{"compound": "C₂H₁₀CrN₂O₄", "space_group": "P2₁2₁2₁, No. 19", "method": "ML-r2SCAN+U", "shear modulus [GPa]": 9.4}
{"compound": "AuSe (2L)", "method": "ML-r2SCAN+rVV10", "remark": "this method failed a lab check", "separation energy per unit area [J m⁻²]": 0.400}
{"compound": "Sc6GaSi", "space_group": "Pm-3", "method": "ML-DFT-r2SCAN", "Drude plasma frequency [eV]": 2.40}
{"compound": "Sr₂GaIrO₆", "space_group": "C2/m, No. 12", "method": "ML-DFT-r2SCAN", "shear modulus [GPa]": 64}